Machine-learning estimates (not calculations).

ML-r2SCAN+rVV10 gives amorphous Te-Se-Ta (27 at.% Se and 18 at.% Ta, balance Te) (remark: a learned potential made the glass) a formation energy of -0.26 eV/atom.
ML-r2SCAN+rVV10 predicts that amorphous Se-Sb-Mg (33 at.% Sb and 33 at.% Mg, balance Se) (remark: a learned potential made the glass) has a formation energy of -0.71 eV/atom.
ML-r2SCAN+rVV10 gives amorphous tantalum niobium lanthanum oxide (Nb/(Ta+Nb+La) = 0.32, La/(Ta+Nb+La) = 0.18) (remark: a learned potential made the glass) a formation energy of -3.12 eV/atom.
ML-r2SCAN meta-GGA gives amorphous Ni-B-Ir (16 at.% B and 5 at.% Ir, balance Ni) (remark: a learned potential made the glass) a formation energy of 0.01 eV/atom.
ML-r2SCAN meta-GGA gives amorphous Ni-Ta-Mg (42 at.% Ta and 5 at.% Mg, balance Ni) (remark: a learned potential made the glass) a formation energy of -0.07 eV/atom.
ML-r2SCAN+rVV10 predicts that amorphous W77Si23 oxide (remark: a learned potential made the glass) has a formation energy of -2.35 eV/atom.
ML-r2SCAN+rVV10 gives amorphous SiN1.439 (mass density 3.254 g cm⁻³) (remark: a learned potential made the glass) a formation energy of -1.03 eV/atom.
ML-r2SCAN+rVV10 gives amorphous Hf60Si40 at 2.369 g/cm³ (remark: a learned potential made the glass) a formation energy of -0.44 eV/atom.
ML-r2SCAN meta-GGA gives amorphous Co-Hf-Si (15 at.% Hf and 11 at.% Si, balance Co) (remark: a learned potential made the glass) a formation energy of -0.12 eV/atom.
ML-r2SCAN+rVV10 predicts that amorphous S-Te-Si-As (33 at.% Te, 8 at.% Si and 2 at.% As, balance S) (remark: a learned potential made the glass) has a formation energy of -0.09 eV/atom.
ML-r2SCAN+rVV10 gives amorphous C90Nb10 at 3.299 g/cm³ (remark: a learned potential made the glass) a formation energy of 0.57 eV/atom.
ML-r2SCAN+rVV10 gives amorphous Si68Fe28C4 at 2.505 g/cm³ (remark: a learned potential made the glass) a formation energy of 0.13 eV/atom.
ML-r2SCAN+rVV10 predicts that amorphous Si58Sr19Al12La11 oxynitride with 72% N (remark: a learned potential made the glass) has a formation energy of -1.81 eV/atom.
ML-r2SCAN+rVV10 gives amorphous lead tantalum yttrium oxide (Ta/(Pb+Ta+Y) = 0.31, Y/(Pb+Ta+Y) = 0.17) (remark: a learned potential made the glass) a formation energy of -2.50 eV/atom.
ML-r2SCAN+rVV10 predicts that amorphous lanthanum tantalum oxide (Ta/(La+Ta) = 0.47) (remark: a learned potential made the glass) has a formation energy of -3.48 eV/atom.
ML-r2SCAN+rVV10 gives amorphous W21S60Se19 (remark: a learned potential made the glass) a formation energy of -0.43 eV/atom.
ML-r2SCAN+rVV10 gives amorphous PSiLaON (15 at.% P, 11.8 at.% Si, 8 at.% La, 49.6 at.% O and 15.7 at.% N) (remark: a learned potential made the glass) a formation energy of -2.52 eV/atom.
ML-r2SCAN+rVV10 gives amorphous hafnium lead strontium oxide (Pb/(Hf+Pb+Sr) = 0.41, Sr/(Hf+Pb+Sr) = 0.15) (remark: a learned potential made the glass) a formation energy of -2.81 eV/atom.
ML-r2SCAN+rVV10 gives amorphous Ba54Hf46 oxide (remark: a learned potential made the glass) a formation energy of -3.45 eV/atom.
ML-r2SCAN+rVV10 predicts that amorphous As46Sb5Sn19Te30 (remark: a learned potential made the glass) has a formation energy of 0.04 eV/atom.
ML-r2SCAN+rVV10 predicts that amorphous phosphorus lead zirconium titanium oxide (Pb/(P+Pb+Zr+Ti) = 0.18, Zr/(P+Pb+Zr+Ti) = 0.17, Ti/(P+Pb+Zr+Ti) = 0.1) (remark: a learned potential made the glass) has a formation energy of -2.64 eV/atom.
ML-r2SCAN+rVV10 predicts that amorphous silicon titanium yttrium oxide (Ti/(Si+Ti+Y) = 0.21, Y/(Si+Ti+Y) = 0.2) (remark: a learned potential made the glass) has a formation energy of -3.22 eV/atom.
ML-r2SCAN+rVV10 gives amorphous Ti92Te8 oxide (remark: a learned potential made the glass) a formation energy of -3.11 eV/atom.
ML-r2SCAN+rVV10 gives amorphous Si50As11Se31S8 (remark: a learned potential made the glass) a formation energy of -0.18 eV/atom.
ML-r2SCAN+rVV10 gives amorphous Al91Zr9 oxide (remark: a learned potential made the glass) a formation energy of -3.27 eV/atom.
ML-r2SCAN+rVV10 gives amorphous SiZrON (29.7 at.% Si, 4.4 at.% Zr, 61.3 at.% O and 4.6 at.% N) (remark: a learned potential made the glass) a formation energy of -2.88 eV/atom.
ML-r2SCAN meta-GGA gives amorphous Fe63B20Si8Zr9 (remark: a learned potential made the glass) a formation energy of -0.09 eV/atom.
ML-r2SCAN+rVV10 gives amorphous S13Ge18Sb4Se65 (remark: a learned potential made the glass) a formation energy of -0.12 eV/atom.
ML-r2SCAN+rVV10 gives amorphous aluminum hafnium germanium oxide (Al0.9Hf0.06Ge0.04O1.55) (remark: a learned potential made the glass) a formation energy of -3.19 eV/atom.
ML-r2SCAN+rVV10 predicts that amorphous As45Sn44Ta11 oxide (remark: a learned potential made the glass) has a formation energy of -1.80 eV/atom.
ML-r2SCAN+rVV10 predicts that amorphous Zn57Si23Co10Ta10 oxide (remark: a learned potential made the glass) has a formation energy of -2.23 eV/atom.
ML-r2SCAN+rVV10 predicts that amorphous zirconium yttrium oxide (Y/(Zr+Y) = 0.46) (remark: a learned potential made the glass) has a formation energy of -3.77 eV/atom.